Approximate values: calculated results with some random noise added.

With exchange and correlation described by approximate HSE06, the transition level ε(2+/0) measured down from the CBM for interstitial H next to interstitial H in HfO2 (Pca21) is about 2.02 eV.
Modelling substitutional Sb on the Ge site at the GaAs/Ge(110) interface (1.46×10¹⁴ atoms/cm²) with approximate r2SCAN, one finds that the dopant segregation energy (interface minus Ge bulk) is about -0.10 eV.
The entry for WSeS/SnS<sub>2</sub> bilayer (remark: this method failed a lab check: barrier for holes) records the approximate r²SCAN+rVV10 with HSE06 band edges VBO (SnS<sub>2</sub> relative to WSeS) as about -1.6 eV.
The approximate HSE06 binding energy for Mn<sub>Ga</sub> (q = 0) + O<sub>N</sub> (q = +1) -> (Mn<sub>Ga</sub>-O<sub>N</sub>) (q = +1) (energy released on pairing) for a pair made of Mn incorporated on the Ga sublattice and O incorporated on the N sublattice in alpha-gallium mononitride is 0.78 eV.
System: Si0.90625Sn0.09375/Si0.59375Ge0.40625 on Si0.75Ge0.25(001); functional: approximate HSE06 with spin–orbit coupling; VBO (Si<sub>0.90625</sub>Sn<sub>0.09375</sub> relative to Si<sub>0.59375</sub>Ge<sub>0.40625</sub>): about 0.1 eV.
Question: For P substituting for N at the In<sub>0.25</sub>Ga<sub>0.75</sub>N/GaN(0001) heterointerface (2.85×10¹⁴ atoms/cm²), what is the partition energy in In<sub>0.25</sub>Ga<sub>0.75</sub>N relative to GaN in approximate HSE06? Answer: -0.26 eV.
Approximate r²SCAN+rVV10 puts the work of separation for Ru (0001) on top of LiF (001) (rock salt structure) (remark: this method failed a lab check: a work of adhesion's change between two substrates) at about 0.47 J m⁻².
Note that the approximate r²SCAN+rVV10 with HSE06 band edges CBO (MgO relative to ZnSe<sub>2</sub>) for ZnSe<sub>2</sub> (100) covered by MgO (100) is 3.5 eV.
Applied to migration of the Pt interstitial in silicon(IV) oxide (P3<sub>2</sub>21, α-quartz, neutral), approximate r2SCAN gives the E<sub>m</sub> (3D, upper bound) as 1.31 eV.
Q: What is the approximate HSE06 with spin–orbit coupling VBO (In<sub>0.125</sub>Al<sub>0.875</sub>N relative to Al<sub>0.5625</sub>Ga<sub>0.4375</sub>N) for the In<sub>0.125</sub>Al<sub>0.875</sub>N/Al<sub>0.5625</sub>Ga<sub>0.4375</sub>N interface grown on AlN(0001) (remark: this method failed a lab check: barrier for holes)? A: 0.20 eV.
The predicted activation energy of diffusion for vacancy-mediated Co diffusion on the W sublattice in wolfram (Im-3m, bcc), using approximate r2SCAN, is about 5.6 eV.
Note on ZrNI/Bi<sub>2</sub>Te<sub>2</sub>Se bilayer (remark: this method failed a lab check: barrier for holes): VBO (Bi<sub>2</sub>Te<sub>2</sub>Se relative to ZrNI) with approximate r²SCAN+rVV10 with HSE06 band edges is about -0.38 eV.
With exchange and correlation described by approximate PBE0, the metastable transition level ε(1+/0) measured from the VBM for O on N's site next to S on N's site in wurtzite AlN (P63mc) is about 4.93 eV.
The approximate r2SCAN value of the partition energy in Si<sub>0.75</sub>Ge<sub>0.25</sub> relative to Si for aluminum substituted for germanium or silicon at the interface of Si<sub>0.75</sub>Ge<sub>0.25</sub> grown on Si(110) (1.19×10¹⁴ atoms/cm²) (remark: the alloy is an ordered stand-in) is -0.16 eV.
Modelling the MoSi<sub>2</sub> (001)/BaTe (100) interface (remark: this method failed a lab check: work of separation) with approximate r²SCAN+rVV10, one finds that the work of separation is about 1.15 J m⁻².
Our approximate r2SCAN estimate of the activation energy of diffusion for vacancy-mediated Co diffusion on the Ta sublattice in elemental tantalum (Im-3m, bcc) is 4.3 eV.
If you need the work of separation for Fm-3m KI(100) on Pca21 ZrO2(100), approximate r²SCAN+rVV10 gives about 0.25 J m⁻².
